## Co2VSn (100) surface (I4/m)
ML-r2SCAN results
electron work function: 4.30 eV

## In2Ga6Si4Ni9Pd3 (1-11) surface (P1)
ML-r2SCAN results
electron work function: 4.61 eV